amorphous Sn56In44 oxide was studied in ML-r²SCAN (remark: a learned potential made the glass), where its static dielectric constant equals 15.4.
Migration of the Hg vacancy in VZr3Hg4O12 (I4mm, #107) (ion charge: 2, path: the easiest) was studied in ML-HSE06 on a learned potential's paths, where its migration barrier equals 1.42 eV.
Within ML-r²SCAN, Pd8W (I4/mmm, #139) is found to have a predicted band gap of 0.00 eV.
Within ML-HSE06+SOC, In0.875Al0.125P/ZnSe on InP(001) (remark: this method failed a lab check) is found to have an electron barrier from the first layer into the second of 0.12 eV.
Within ML-r²SCAN, the (110) surface of Hf3Ni4Be7Si (Fm-3m) is found to have a surface energy of 2.39 J/m².
an AgZn/GaSb (110) stack was studied in ML-r²SCAN, where its interface energy equals 0.65 J/m².
W (111) [Pm-3n]/BaSe (100) [Fm-3m], coincidence cell 2 was studied in ML-r2SCAN+rVV10 (remark: this method failed a lab check), where its work of separation equals 1.51 J/m².
As and Ga on each other's sites in GaAs (P63mc, #186) (charge: 0) was studied in ML-r2SCAN+rVV10, where its energy to exchange two nearby atoms equals 2.76 eV.
Pb2Rb3Cl7 (P21/c, #14) was studied in ML-r2SCAN+rVV10, where its mean electron mass equals 0.72 electron masses.
PdIn on AlN(000-1) was studied in ML-r²SCAN, where its interface energy equals 2.07 J/m².
amorphous Sb81Al19 oxide was studied in ML-r²SCAN (remark: a learned potential made the glass), where its predicted gap with tail states equals 2.47 eV.
Within ML-HSE, the (201) surface of AcOF (Pnma, #62) (from the bulk band edges) is found to have an ionization potential of 6.03 eV.